1. MoNi8Ir2 (P-1): ML-r2SCAN SOC-corrected formation energy -0.01 eV/atom
2. Se6Sn5 (P6_3/mmc): ML-r2SCAN SOC-corrected formation energy -0.44 eV/atom
3. Mo5RhFe4 (P4/mmm): ML-r2SCAN SOC-corrected formation energy 0.08 eV/atom
4. Sr2AgAu4Ga3 (P-4m2): ML-r2SCAN SOC-corrected formation energy -0.57 eV/atom
5. Nb3P6WO24 (R3): ML-r2SCAN SOC-corrected formation energy -2.55 eV/atom
6. C32H26Mn2N4O10 (P-1): ML-r2SCAN SOC-corrected formation energy -0.33 eV/atom
7. HfCo6Cu5 (Cmmm): ML-r2SCAN SOC-corrected formation energy 0.06 eV/atom
8. GaDyTeO6 (P-31c): ML-r2SCAN SOC-corrected formation energy -2.25 eV/atom
9. HfPtAuIn (F-43m): ML-r2SCAN SOC-corrected formation energy -0.67 eV/atom
10. CaZnBi2 (I4/mmm): ML-r2SCAN SOC-corrected formation energy -0.43 eV/atom
11. KTlRh2O8 (C2/c): ML-r2SCAN SOC-corrected formation energy -0.77 eV/atom
12. Sc8FeY2 (Immm): ML-r2SCAN SOC-corrected formation energy 0.02 eV/atom